Learned estimates of DFT results (not simulated directly):

According to ML-r2SCAN+rVV10, a Na(110)/MoSi₂(001) (molybdenum disilicide structure) stack (remark: this method failed a lab check) has a work of separation of 1.42 J/m².
According to ML-HSE, the (010) surface of orthorhombic NaCu₂VS₄ (Ama2) (from the bulk band edges) has an ionization energy of 5.50 eV.
At the ML-GGA-PBEsol level, La2RuInC (P4/mmm) shows a bulk modulus of 93 GPa.
At the ML-r²SCAN level, the (010) surface of monoclinic K₃TaV₂B₆O₁₈ (Pc) shows an ionization energy of 6.45 eV.
At the ML-r²SCAN level, the (100) surface of cubic Ru₃Sn (Pm3̄n) shows a work function of 4.46 eV.
At the ML-r2SCAN+rVV10 level, Fm-3m Ir(111) on P63/mcm Ti5Si3(10-10) (remark: this method failed a lab check) shows a work of separation of 6.09 J/m².
According to ML-r2SCAN+U, MnInO3 (P63cm) (remark: without LO-TO splitting) has a highest zone-center phonon of 699 cm⁻¹.
According to ML-r²SCAN, Sn₃Tc/a-Al₂O₃, with 4.5 interfacial O atoms per nm² (remark: a learned potential made the glass) has a unrelaxed work of separation of 1.77 J/m².
According to ML-r²SCAN, orthorhombic La₂Sc₃AlO₉ (Pmc2₁) has a formation energy of -3.73 eV per atom.
At the ML-HSE06 + spin-orbit coupling level, a GaSb/InAs₀.₃₇₅P₀.₃₇₅Sb₀.₂₅ heterostructure on InAs(110) (remark: this method failed a lab check) shows a hole barrier from the first layer into the second of 0.47 eV.
At the ML-r2SCAN+rVV10 level, glassy Zn₀.₈₅Si₀.₁₅OxNy (N/(N+O) = 0.45) (remark: a learned potential made the glass) shows a Young's modulus of 106 GPa.
At the ML-r2SCAN+rVV10 level, a Ta(111) contact to monolayer HfSe₂ shows a unrelaxed work of separation of 1.89 J/m².
According to ML-r²SCAN, hexagonal Dy₃CuSnO₇ (P6₃) (remark: without LO-TO splitting) has a highest zone-center phonon of 704 cm⁻¹.
At the ML-r²SCAN level, a neutral Ga-site vacancy (VGa) in rhombohedral Na₆GaGe₂ (R3̄m) (Ga-rich) shows a formation energy of 0.81 eV.
At the ML-r2SCAN+rVV10 level, amorphous Al59Li28Si13 oxide (remark: a learned potential made the glass) shows a formation energy of -3.02 eV/atom.
At the ML-r²SCAN level, Na2LiP2O7 (Cc) shows a hole mass of 15.9 m_e.
According to ML-r²SCAN, La4Zn7Ru4Rh (R3m) has a phonon-limited resistivity at 300 K of 88 μΩ cm.
According to ML-r2SCAN+rVV10, glassy Sb₃₈Si₂₉Te₃₃ (remark: a learned potential made the glass) has a Young's modulus of 29.0 GPa.
At the ML-HSE level, monoclinic BaLi₆O₁₂ (C2/m) shows an estimated band gap of 1.56 eV.
According to ML-r²SCAN, tetragonal SnIr₄CuGa₂ (P4/mmm) has a plasma frequency of 4.96 eV.
According to ML-r²SCAN, Bi in Mo at 750 K has a free energy of segregation to grain boundaries of -1.61 eV.
According to ML-GGA-PBEsol, the (101) surface of tetragonal PbSiO₄ (P4/mmm) has an ionization energy of 7.21 eV.
According to ML-r2SCAN+rVV10, the (0001) surface of hexagonal Mn₅Fe₅Co₅Sb₉ (P6̄m2) has a surface energy of 1.00 J/m².
At the ML-r²SCAN level, Pd and Cr on each other's sites in tetragonal CrNiPd₂ (P4/mmm) (charge: 0) shows an energy to exchange two nearby atoms of 0.07 eV.
According to ML-r2SCAN+rVV10, glassy As₁₈Ge₁₇Se₆₀Te₅ (remark: a learned potential made the glass) has a Young's modulus of 14.7 GPa.
At the ML-r2SCAN with HSE06 band edges level, the NbAl₃/AlSb(001) metal-semiconductor junction (remark: this method failed a lab check) shows an electron barrier of 0.88 eV.
At the ML-r²SCAN level, TaRuPdPt (Pmmm) shows a plasma frequency of 4.38 eV.
At the ML-r2SCAN with HSE06 band edges level, the Sc₅Sn₃/H-terminated diamond(110) metal-semiconductor junction (remark: this method failed a lab check) shows an electron barrier of 4.80 eV.
According to ML-r²SCAN, LiCaGaN2 (P21/c) has a hole mass of 1.14 m_e.
At the ML-r2SCAN+rVV10 level, amorphous Ni51Ti28La21 oxide (remark: a learned potential made the glass) shows a Young's modulus of 101 GPa.
At the ML-r²SCAN level, the (31̄2̄1) surface of rhombohedral ZrGeF₆ (R3) shows a surface energy of 0.26 J/m².
At the ML-HSE level, monoclinic ZrMg₇As₁₆ (C2) shows an estimated band gap of 1.36 eV.